{"compound": "Sc₃Pt gate on Al₂O₃", "method": "ML-r²SCAN", "remark": "a learned potential made the glass; this method failed a lab check", "Φm,eff [eV]": 3.44}
{"compound": "Tl₃Co gate on ZrO₂", "method": "ML-r²SCAN", "remark": "a learned potential made the glass; this method failed a lab check", "Φm,eff [eV]": 3.94}
{"compound": "Cd₃Pd gate on ZrO₂, interfacial oxygen 4.5 nm⁻²", "method": "ML-r²SCAN", "remark": "a learned potential made the glass; this method failed a lab check", "Φm,eff [eV]": 5.03}
{"compound": "Cr₃Ti gate on SiO₂", "method": "ML-r²SCAN", "remark": "a learned potential made the glass; this method failed a lab check", "Φm,eff [eV]": 3.86}
{"compound": "crystalline W₃TcN₄ gate on HfO₂", "method": "ML-r²SCAN", "remark": "a learned potential made the glass; this method failed a lab check", "Φm,eff [eV]": 4.80}
{"compound": "largely disordered AuIr gate on Al₂O₃", "method": "ML-r²SCAN", "remark": "a learned potential made the glass; this method failed a lab check", "Φm,eff [eV]": 5.27}
{"compound": "crystalline Ti₃TaN₄ gate on HfSiO₄, interfacial oxygen 2 nm⁻²", "method": "ML-r²SCAN", "remark": "a learned potential made the glass; this method failed a lab check", "Φm,eff [eV]": 4.60}
{"compound": "Au₃Ti gate on SiO₂", "method": "ML-r²SCAN", "remark": "a learned potential made the glass; this method failed a lab check", "Φm,eff [eV]": 4.33}